Estimated by a model fitted to DFT

Compound & Symmetry & System & Theory & Remark & Result \\
\hline
α-quartz SiO2 & P3_221, trigonal & oxygen–vacancy defect pair (O_Si–V_Si) & ML-predicted HSE & shallow levels aren't counted & (3−/2−) thermodynamic transition level above the valence band edge 5.42 eV \\
diamond cubic Si & - & pair made of substitutional chlorine and an interstitial vanadium atom & estimated HSE & shallow levels aren't counted & (+/2+) thermodynamic transition level above the valence band edge 0.37 eV \\
alpha-Al2O3 & R-3c & Be on Al's site next to La on Al's site & ML-HSE & shallow levels aren't counted & (+/2+) thermodynamic transition level above the valence band edge 0.51 eV \\
beta-Ga2O3 & C2/m, monoclinic & pair made of an interstitial copper atom and an interstitial vanadium atom & estimated HSE & shallow levels aren't counted & (3+/4+) thermodynamic transition level above the valence band edge 1.56 eV \\
wurtzite AlN & P63mc & vacancy of N next to interstitial Co & surrogate HSE & shallow levels aren't counted & (+/2+) thermodynamic transition level above the valence band edge 2.81 eV \\
cubic Y2O3 & - & copper–hafnium defect pair (Cu_Y–Hf_Y) & surrogate HSE & shallow levels aren't counted & (0/+) thermodynamic transition level above the valence band edge 1.23 eV \\
m-ZrO2 & - & indium–scandium defect pair (In_Zr–Sc_Zr) & ML-predicted HSE & shallow levels aren't counted & (2−/0) thermodynamic transition level above the valence band edge 1.17 eV \\
4H-SiC & - & arsenic–scandium defect pair (As_Si–Sc_C) & estimated HSE & shallow levels aren't counted & (0/+) thermodynamic transition level above the valence band edge 1.21 eV \\
zinc blende GaAs & - & beryllium–potassium defect pair (Be_i–K_i) & ML-HSE & shallow levels aren't counted & (+/3+) thermodynamic transition level above the valence band edge 0.64 eV \\
InGaZnO4 & P2/m, monoclinic & aluminum–sodium defect pair (Al_Zn–Na_In), compositionally ordered alloy & estimated HSE & shallow levels aren't counted & (0/+) thermodynamic transition level above the valence band edge 0.26 eV \\
monoclinic HfO2 & - & rhenium–titanium defect pair (Re_Hf–Ti_Hf) & ML-HSE & shallow levels aren't counted & (2−/−) thermodynamic transition level above the valence band edge 5.03 eV \\
hexagonal La2O3 & P-3m1 & Lu on La's site next to Sb on La's site & surrogate HSE & shallow levels aren't counted & (0/2+) thermodynamic transition level above the valence band edge 2.96 eV \\